compound	space group	case	theory	remark	ionisation energy [eV]
Sr₂MgMoO₆ double perovskite(10-1)	P2₁/c, No. 14	from the bulk band edges	ML-HSE06	-	7.41
dolomite-type SrMg(CO₃)₂(10-17)	-	from the bulk band edges	ML-HSE06	-	7.61
KLuO2	R-3m	(01-18) surface, from the bulk band edges	ML-r2SCAN	-	4.01
PrScS3	P21/m	(001) surface, from the bulk band edges	ML-r2SCAN+rVV10	4f levels left out	5.41
SrSiO3	P-1	(131) surface, from the bulk band edges	ML-r2SCAN	-	6.52
tetragonal Ba₂Ta₂W₃O₁₆(112)	I4₁/amd, No. 141	from the bulk band edges	ML-r2SCAN+U	-	7.51
monoclinic CaWF₅(100)	C2/c, No. 15	from the bulk band edges	ML-r2SCAN+U	-	5.47
Rb2B12H12	Fm-3	(211) surface, from the bulk band edges	ML-r2SCAN	-	7.54